Estimates for ideal, clean interfaces

[ML-r2SCAN+rVV10] Pm-3m ZrIr3(111) on P3121 Se(10-10) (remark: this method failed a lab check: work of separation): work of separation = 3.02 J/m²